1. Na₇Be₄AgO₈ (No. 4): ML-DD-r²SCANH predicted band gap 5.44 eV